# Predictions of a model fitted to DFT for materials that may not exist (not first-principles results)

Calculations on CuNiMnGe<sub>2</sub> in P3m1 with ML-r²SCAN yield a mass density of 7.53 g cm⁻³. Calculations on Mg<sub>2</sub>PuSb<sub>2</sub> in P-6m2 with ML-r²SCAN yield a resistivity–mean free path product (ρλ) of 95 ×10⁻¹⁶ Ω m². With ML-r²SCAN, we obtain for LaPt2Au2 in I4/mmm an interband part of Im ε(ω) at a photon energy of 2 eV of 18.5. Calculations on Sn<sub>2</sub>GeF<sub>8</sub> in C2/m with ML-HSE06 yield a refractive index of 1.616.